Approximate values from a learned model for possibly hypothetical materials.

## tetragonal Ga<sub>2</sub>AsP(100) [zincblende (110)] deposited on tetragonal HfO<sub>2</sub>(100)
ML-r²SCAN+rVV10 with HSE06 band edges results
valence-band offset (film minus the substrate): 3.69 eV

## melt-quenched amorphous Si<sub>0.38</sub>Ta<sub>0.35</sub>Al<sub>0.27</sub>O<sub>x</sub>
ML-HSE results
remark: a learned potential made the glass
predicted electronic band gap taking tail states into account: 4.91 eV

## amorphous Sb18Se45Te37
ML-r²SCAN+D3 results
remark: a learned potential made the glass
energy of formation: -0.01 eV/atom

## melt-quenched amorphous Fe–Si–B–H (9 at.% Fe, 74 at.% Si, 4 at.% B and 13 at.% H, density 1.882 g/cm³)
ML-r²SCAN+rVV10 results
remark: a learned potential made the glass
formation energy E<sub>f</sub>: 0.23 eV/atom

## melt-quenched amorphous Ge–As–Se (15 at.% Ge, 61 at.% As and 24 at.% Se)
ML-r²SCAN+rVV10 results
remark: a learned potential made the glass
formation energy E<sub>f</sub>: 0.03 eV/atom

## KNaAcHoTe4 (P4/mmm), (100) surface
ML-r²SCAN+rVV10 results
γ<sub>surf</sub>: 0.49 J/m^2

## La<sub>2</sub>Sr<sub>2</sub>Ba (P4/mbm, #127)
ML-r²SCAN results
predicted E<sub>g</sub>: 0.00 eV

## ordered K<sub>0.5</sub>Na<sub>0.5</sub>InO<sub>2</sub>(20-1) surface (P2<sub>1</sub>, #4)
ML-RPBE results
ΔE<sub>ads</sub>(CH<sub>3</sub>) at the RPBE level: 0.83 eV

## C<sub>14</sub>H<sub>9</sub>BrO<sub>3</sub>S (P2<sub>1</sub>, #4)
ML-r²SCAN results
ε<sub>elec</sub> from r2SCAN: 3.10

## CdS(0001) covered by V<sub>3</sub>Sn
ML-r²SCAN with HSE06 band edges results
remark: this method failed a lab check
n-type Schottky barrier: -0.12 eV

## Zr<sub>2</sub>P<sub>4</sub>O<sub>11</sub>F<sub>6</sub> (C2/m, #12)
ML-HSE results
predicted E<sub>g</sub>: 6.31 eV

## Fm-3m PtIn2(110) on Fm-3m CaS(100)
ML-r²SCAN+rVV10 with HSE06 band edges results
remark: this method failed a lab check
n-type Schottky barrier: 1.20 eV

## Ca3In2Si3O12 (Ia-3d), Cl on O's site
ML-r²SCAN with HSE06 band edges results
remark: further charges may be stable
(1+/0) donor level above the valence band: 5.04 eV

## MgCaC<sub>2</sub>N<sub>4</sub> (Pm, #6), temperature: 300
ML-r²SCAN results
mean κ<sub>lat</sub> at 300 K with no phonon–isotope scattering (r2SCAN phonon BTE): 5.5 W/m-K

## MnCo<sub>2</sub>Se<sub>4</sub> (Fd-3m, #227)
ML-r²SCAN results
m<sub>h</sub>*: 2.60 m₀

## Co<sub>5</sub>Mn<sub>2</sub>V (Amm2, #38), neutral Mn vacancy (Vac<sub>Mn</sub>), at the Mn-rich extreme
ML-r²SCAN results
formation energy: 2.07 eV